Rough figures, taken from calculations and perturbed at random.

The approximate r2SCAN+rVV10 with HSE06 band edges conduction band offset (film relative to the substrate) for I41/a CaMoO4(001) on Fd-3m C(100) is -4.02 eV.
The approximate r2SCAN+rVV10 with HSE06 band edges functional places the valence band offset (bottom layer relative to the top layer) for a vertical MoTe$_2$/Sb$_2$Te$_3$ heterostructure of monolayers (remark: this method failed a lab check: barrier for holes) at -0.3 eV.
For a system consisting of bismuth substituted for nitrogen at the interface of AlN grown on GaN(0001) (2.85×10¹⁴ cm⁻²), the approximate HSE06 segregation energy from bulk AlN is about -1.91 eV.
Modelling vacancy-assisted diffusion of substitutional Se on As sites in ordered zinc-blende InGaAs$_2$ (P$\bar{4}$m2, tetragonal, +2 charge state) (remark: The guest and the vacancy have formal charges of one sign, so they may repel, and be kept together only by the definition) with approximate HSE06, one finds that the migration energy for two-dimensional diffusion in the (0 0 1) plane is about 2.30 eV.
The predicted E$_{seg}$,min for In in Ti at 750 K, using approximate r2SCAN, is -0.1 eV.
The E$_{bind}$ (energy cost of separating the pair) for neutral defects for the P$_{Si}$–O$_{C}$ center in zinc-blende silicon carbide, according to approximate HSE06, is about 0.8 eV.
With exchange and correlation described by approximate r2SCAN+rVV10 with HSE06 band edges, the conduction band offset (film relative to the substrate) for Sc$_2$O$_2$S(0001) with a rhombohedral InSe(0001) overlayer is -2.23 eV.
The entry for the Va$_{O}$–Al$_{Zr}$ center in monoclinic zirconia (P2$_1$/c, monoclinic) records the approximate r2SCAN lowest calculated energy vs. the NN pair (charge +1, separation 4.57 Å) as 0.87 eV.
Here the E$_{bind}$ (energy cost of separating the pair) for neutral defects for the Cl$_{O}$–Cl$_{O}$ center in α-alumina (R$\bar{3}$c, rhombohedral) is given by approximate HSE06 as 2.9 eV.
For BaCu$_4$S$_3$(010) with a trigonal Pr$_2$O$_3$(0001) overlayer (remark: 4f levels left out), approximate r2SCAN+rVV10 with HSE06 band edges gives the conduction band offset (film relative to the substrate) as about 1.60 eV.
In the approximate HSE06 description of Co interstitial migration in 3C-silicon carbide (F$\bar{4}$3m, cubic, neutral, unpaired electrons: 1), the barrier to long-range migration in three dimensions is about 2.43 eV.
In the case of the Va$_{Si}$–P$_{Si}$ center in beta-silicon nitride (remark: the host may rearrange around P_Si–v_Si(+1); the host may rearrange around P_Si–v_Si(0); P_Si–v_Si can rearrange into a lower defect), the E(1+/0) - E$_{VBM}$ from approximate r2SCAN is about 0.3 eV.
Checked the approximate r2SCAN+rVV10 W$_{sep}$ for Pm-3m Ti3InN(100) on Fm-3m NbC(100) and got about 2.8 J/m2.
We consider the junction between Cd$_{0.4375}$Mg$_{0.5625}$S$_{0.125}$Se$_{0.875}$ and Zn$_{0.625}$Hg$_{0.375}$Se grown on InP(001), for which the approximate HSE06 + SOC conduction band offset (second layer relative to the first layer) is -0.67 eV.
Applied to P3121 GeO2(10-10) on P63/mmc WSe2(0001), approximate r2SCAN+rVV10 gives the W$_{sep}$ as 0.1 J/m2.
At the approximate HSE06 + SOC level, the valence band offset (first layer relative to the second layer) for the junction between AlSb$_{0.125}$P$_{0.875}$ and AlP$_{0.4375}$As$_{0.5625}$ grown on GaP(001) is about 0.1 eV.
Method: approximate HSE06; property: E(1+/0) - E$_{VBM}$; structure: the Mg$_{Hf}$–La$_{Zr}$ center in monoclinic HfZrO$_4$ (HZO) (Pc, monoclinic, ordered alloy structure) (remark: the host may rearrange around La_Zr–Mg_Hf(+1); the host may rearrange around La_Zr–Mg_Hf(0)); value: 0.87 eV.
